Surrogate-model predictions

Task: estimate the ML-HSE06 result for C on O's site next to Si on Be's site in wurtzite BeO [P63mc] (remark: shallow levels aren't counted).
Answer: trap level Et − Ev (4+/2+) 1.27 eV

Task: estimate the surrogate HSE06 result for a pair made of zinc incorporated on the boron sublattice and phosphorus incorporated on the nitrogen sublattice in hexagonal BN (remark: shallow levels aren't counted).
Answer: acceptor ionization energy (0/-) 2.94 eV

Q: What does surrogate HSE06 give for the Li-Ca pair (LiSi–CaSi) in beta-silicon nitride (remark: shallow levels aren't counted)?
A: The trap level Et − Ev (4-/5-) is 3.66 eV.

Q: What does ML-predicted HSE06 give for the O-Nb pair (ON–NbAl) in 2H-aluminum nitride (remark: shallow levels aren't counted)?
A: The trap level Et − Ev (-/2-) is 5.46 eV.

Q: What does surrogate HSE06 give for Ta on Ga's site next to interstitial Ni in wurtzite GaN [P63mc] (remark: shallow levels aren't counted)?
A: The trap level Et − Ev (2+/+) is 2.33 eV.

Q: What does ML-estimated HSE06 give for the C-Li pair (Cᵢ–Li(Mg)) in MgO (magnesium oxide) [Fm3̄m] (remark: shallow levels aren't counted)?
A: The trap level Et − Ev (2-/3-) is 5.95 eV.

Q: What does ML-predicted HSE06 give for the Cu-C pair (Cuᵢ–C(O)) in m-zirconia (remark: shallow levels aren't counted)?
A: The trap level Et − Ev (7+/5+) is 2.27 eV.

Task: estimate the ML-estimated HSE06 result for Cu on In's site next to Mg on In's site in zinc-blende InP [F-43m] (remark: shallow levels aren't counted).
Answer: trap level Et − Ev (-/2-) 0.51 eV

Q: What does ML-estimated HSE06 give for the Ti-P pair (TiHf–PO) in monoclinic hafnium oxide (remark: shallow levels aren't counted)?
A: The trap level Et − Ev (7+/5+) is 1.13 eV.

Q: What does estimated HSE06 give for the S-Ca pair (SO–CaZn) in wurtzite zinc oxide [P6₃mc] (remark: shallow levels aren't counted)?
A: The trap level Et − Ev (2+/0) is 0.27 eV.

Q: What does estimated HSE06 give for Fe on Zr's site next to P on O's site in ZrSiO4 [I41/amd] (remark: shallow levels aren't counted)?
A: The trap level Et − Ev (-/2-) is 3.75 eV.

Task: estimate the ML-estimated HSE06 result for the Cu-Mg pair (Cuᵢ–Mg(Si)) in alpha-quartz silica (remark: shallow levels aren't counted).
Answer: trap level Et − Ev (-/3-) 7.49 eV

Q: What does ML-HSE06 give for the Hf-C pair (HfCa–CF) in fluorite calcium fluoride (remark: shallow levels aren't counted)?
A: The trap level Et − Ev (7+/5+) is 2.98 eV.

Task: estimate the estimated HSE06 result for the Na-H pair (Naᵢ–Hᵢ) in A-type lanthanum oxide (remark: shallow levels aren't counted).
Answer: trap level Et − Ev (2+/0) 3.21 eV

Task: estimate the ML-predicted HSE06 result for the Ni-H pair (Niᵢ–Hᵢ) in hafnon (hafnium silicate) (remark: shallow levels aren't counted).
Answer: trap level Et − Ev (2+/+) 2.83 eV

Task: estimate the ML-predicted HSE06 result for the K-Br pair (Kᵢ–Br(O)) in Cu₂O (cuprous oxide) [Pn3̄m] (remark: shallow levels aren't counted).
Answer: trap level Et − Ev (2+/0) 0.71 eV

Task: estimate the ML-HSE06 result for the Zr-Cd pair (ZrGa–CdGa) in monoclinic gallium oxide (remark: shallow levels aren't counted).
Answer: trap level Et − Ev (+/0) 0.56 eV

Task: estimate the ML-predicted HSE06 result for the K-In pair (Kᵢ–In(C)) in 4H-silicon carbide [P6₃mc] (remark: shallow levels aren't counted).
Answer: trap level Et − Ev (+/0) 1.15 eV

Q: What does ML-estimated HSE06 give for the Cu-Si pair (Cuᵢ–Si(Al)) in alpha-alumina [R3̄c] (remark: shallow levels aren't counted)?
A: The trap level Et − Ev (0/2-) is 7.22 eV.

Q: What does ML-predicted HSE06 give for the Na-N pair (NaIn–NO) in InGaZnO₄ (IGZO) [P2/m] (ordered alloy structure) (remark: shallow levels aren't counted)?
A: The trap level Et − Ev (4+/3+) is 0.22 eV.

Q: What does ML-estimated HSE06 give for the N-Ag pair (NO–AgHf) in ordered Hf₀.₅Zr₀.₅O₂ [Pc] (ordered alloy structure) (remark: shallow levels aren't counted)?
A: The trap level Et − Ev (+/0) is 2.1 eV.

Q: What does ML-HSE06 give for the vacancy-I pair (VSi–IGe) in zinc blende Si₀.₅Ge₀.₅ (ordered alloy structure) (remark: shallow levels aren't counted)?
A: The acceptor ionization energy (0/-) is 0.72 eV.

Task: estimate the ML-HSE06 result for the Sn-Br pair (SnCd–BrTe) in sphalerite-type cadmium telluride (remark: shallow levels aren't counted).
Answer: trap level Et − Ev (3+/+) 0.32 eV

Q: What does estimated HSE06 give for the Zn-Mg pair (ZnSi–MgSi) in diamond cubic silicon [Fd3̄m] (remark: shallow levels aren't counted)?
A: The trap level Et − Ev (+/0) is 0 eV.